These notes report only estimates from a machine-learned model of what the named methods would give, not calculations or measurements. Some random noise has been added.

The table lists the ML-predicted HSE06 pairing energy (isolated neutral defects minus neutral pair, positive if bound) for the Te_Ge substitutional defect and Cl on a host lattice site on neighbouring sites in germanium as 1.6 eV.
Estimated binding energy (separated minus paired, all defects neutral) for Br substituting for Ge immediately neighbouring vanadium at a site normally held by Si in SiGe, ordered as zinc blende (the real alloy is random) (ML-predicted HSE06): about 1.79 eV.
ML-predicted HSE06 predicts the interstitial binding energy (relative to the existing neutral cluster and a distant neutral interstitial, positive if bound) for a single Pd interstitial held at a cluster of three Si substituted next to a vacancy in Ge (Fd-3m) to be 4.0 eV.
When silicon containing the O interstitial attached to a vacancy with four Se on neighbouring lattice sites is treated with ML-predicted HSE06, the sequential binding energy (energy with which the preformed neutral cluster holds one further neutral interstitial) is 1.21 eV.
Evaluating the neutral-pair binding energy for Nb on the Ge sublattice adjacent to Pd substituting for Ge in SiGe (F-43m) with ML-predicted HSE06 gives 1.4 eV.
The ML-predicted HSE06 number for the total binding energy (fully separated minus clustered, neutral charge states throughout) of a cluster of one S and two Sb substituted next to a vacancy in germanium is 5.6 eV.
Our ML-predicted HSE06 estimate of the defect-defect binding energy for the Al interstitial as a nearest neighbour of Pt occupying one Ge site in SiGe (remark: all defects neutral) is about 2.2 eV.
Density functional theory with ML-predicted HSE06 puts the neutral-pair binding energy (positive when the pair is more stable than its separate neutral parts) for a single W interstitial as a nearest neighbour of the Co-on-Si substitution in SiGe, ordered as zinc blende (the real alloy is random) at 2.34 eV.
Our ML-predicted HSE06 estimate of the association energy (energy released on pairing, with all species neutral) for a pair of adjacent defects in SiGe (F-43m) comprising La substituting for Si and a single S atom replacing Si is 1.76 eV.
